Machine-learning estimates for materials that may not exist.

[ML-DFT (r2SCAN)] RbSr4InAl5 in P-6m2: universal elastic anisotropy index = 0.134
[ML-DFT (r2SCAN)] BaMg2V3Fe in P3m1: universal elastic anisotropy index = 0.98
[ML-DFT (r2SCAN)] Sc3Ti5Pt6Au in C2/m: universal elastic anisotropy index = 0.35
[ML-DFT (r2SCAN)] MgCo4Zn in F-43m: universal elastic anisotropy index = 1.72
[ML-DFT (r2SCAN)] ScAsSe in P4/nmm: universal elastic anisotropy index = 0.52
[ML-DFT (r2SCAN)] In12Ni2IrPt3 in Pmm2: universal elastic anisotropy index = 0.249
[ML-DFT (r2SCAN)] CuAuGa in I4/mmm: universal elastic anisotropy index = 6.4
[ML-DFT (r2SCAN)] Zr5Ti10Au3 in P4/mmm: universal elastic anisotropy index = 0.63
[ML-r²SCAN+rVV10] AlAs3 in C2/m: universal elastic anisotropy index = 3.5
[ML-DFT (r2SCAN)] Th3Zn4 in Immm: universal elastic anisotropy index = 0.84
[ML-DFT (r2SCAN)] Sr2MgPd3Al4 in P-4m2: universal elastic anisotropy index = 1.11
[ML-DFT (r2SCAN)] CsYFe4As4 in P4/mmm: universal elastic anisotropy index = 0.59